Estimated by a model fitted to DFT

{"formula": "4H-SiC", "case": "interstitial Be next to interstitial H", "xc": "ML-HSE06", "pair binding energy at total charge +3 [eV]": -0.65}
{"formula": "m-ZrO2", "case": "Be_Zr substitutional defect immediately neighbouring one N atom in an interstitial position", "xc": "ML-estimated HSE06", "binding energy associated with Be_Zr(-2) + N_i(-1) → Be_Zr–N_i(-3) [eV]": 0.35}